Q: What does ML-DFT (r2SCAN) give for the (111) facet of zinc titanium ruthenium nitride (Zn8Ti7RuN16) (No. 1)?
A: The ionization energy is 4.28 eV.

Q: What does ML-r2SCAN+rVV10 give for the (40-1) facet of barium tantalum sulfide (BaTa2S6) (No. 12)?
A: The ionization energy is 6.06 eV.

Q: What does ML-r2SCAN+rVV10 give for the (01-12) facet of barium lanthanum tantalum oxide (Ba2LaTaO6) (No. 148)?
A: The ionization energy is 4.30 eV.

Task: estimate the ML-r2SCAN+rVV10 result for the (100) facet of ClO4Sb2Y (No. 90).
Answer: ionization energy 6.11 eV

Task: estimate the ML-DFT (r2SCAN) result for the (110) facet of As2BaGeO6 (No. 205).
Answer: ionization energy 5.51 eV

Q: What does ML-r2SCAN+rVV10 give for the (20-1) facet of rubidium scandium selenide (Rb2ScSe3) (No. 12)?
A: The ionization energy is 3.69 eV.

Task: estimate the ML-DFT (r2SCAN) result for the (110) surface of Ca3FeN3 (Cmcm).
Answer: ionization energy 2.37 eV

Q: What does ML-DFT (r2SCAN) give for the (100) surface of SrGeV2O8 (C2/m)?
A: The ionization energy is 8.31 eV.

Task: estimate the ML-DFT (PBEsol) result for the (102) facet of hafnium titanium silver oxide (Hf8Ti4Ag6O27) (No. 62).
Answer: ionization energy 5.54 eV

Task: estimate the ML-DFT (r2SCAN) result for the (010) facet of LaO28Ta4TcY10 (No. 3).
Answer: ionization energy 3.53 eV

Q: What does ML-DFT (r2SCAN) give for the (110) facet of Ba3Br2O2 (No. 12)?
A: The ionization energy is 4.37 eV.

Task: estimate the ML-DFT (r2SCAN) result for the (010) facet of cesium lead sulfide (Cs2PbS3) (No. 2).
Answer: ionization energy 4.53 eV